formula, symmetry, theory, F_vib including zero-point energy at 1000 K [meV per atom]
CrBaNaF₆, #149, ML-r²SCAN+U, -315
CrCa₅S₈N₉, #1, ML-r²SCAN+rVV10, -250
ReCaO₄Cl, #12, ML-r²SCAN, -296
NiCuSi₃O₈, #166, ML-r²SCAN+U, -141
Au₃SbS₃, #161, ML-r²SCAN, -464
AuLa₂B₂O, #12, ML-r²SCAN, -317
Zn₅Te₅Pt₇, #151, ML-r²SCAN+rVV10, -477
Cd₃LaAs₃, #40, ML-r²SCAN+rVV10, -496
Ru₄BaSb₁₂, #204, ML-r²SCAN, -439
TlGaSe2, C2/c, ML-r²SCAN, -531
Lu3Al5O12, Ia-3d, ML-r²SCAN, -160
AgGdS₂, #113, ML-r²SCAN+rVV10, -433
Ag₂SiSeO₂, #36, ML-r²SCAN, -352
GaBiCr2O6, R3, ML-r²SCAN+U, -204
Ag2HgSnTe3S, Cm, ML-r²SCAN+rVV10, -549
Cr2MoSiSe6, P1, ML-r²SCAN+U, -364
Mg₄P₂O, #139, ML-r²SCAN, -273
PdBr₄, #43, ML-r²SCAN, -492
Tc₅Si, #12, ML-r²SCAN, -326
CuNaIO₆, #149, ML-r²SCAN, -207
Ca₈N₄S, #216, ML-r²SCAN, -299
Sn₂CaMgO₆, #26, ML-r²SCAN, -205
Ba5CrN5, C2/m, ML-r²SCAN+rVV10, -336
Cr₂YSe₄, #15, ML-r²SCAN+rVV10, -411
Ge₇Te₁₀, #155, ML-r²SCAN+rVV10, -514
Tl₂Ta₂ScLiC₂O₁₂, #4, ML-r²SCAN, -229
Ni₃Te₂SeO₁₂, #2, ML-r²SCAN+U, -200
Ba25Sr8Li2AgO35, I4/mmm, ML-r²SCAN, -381
AlRhFeZr, #216, ML-r²SCAN, -314
Mn2TeO3, P21/c, ML-r²SCAN, -290
Ca₂Sr₂Ba₃, #12, ML-r²SCAN, -604
Ag2VSi, P2/c, ML-r²SCAN, -390